Crystal; Functional; Wad (unrelaxed) [J/m2]
Os(0001) contact to monolayer α-In2Se3 (tetrahedral In down); ML-r2SCAN+rVV10; 2.60
TaN(100) contact to monolayer SnO; ML-r2SCAN+rVV10; 1.64
AuAl2(111) contact to monolayer GaTe; ML-r2SCAN+rVV10; 0.44
Ta2Se contact to monolayer MoS2; ML-r2SCAN+rVV10; 0.35
Pd(111) contact to monolayer WSSe (Se side down); ML-r2SCAN+rVV10; 1.16
Cu(110) contact to monolayer SnSe2; ML-r2SCAN+rVV10; 3.69
NiSi2(111) contact to monolayer SnO; ML-r2SCAN+rVV10; 0.86
TaN(110) contact to monolayer Bi2Te3; ML-r2SCAN+rVV10; 2.73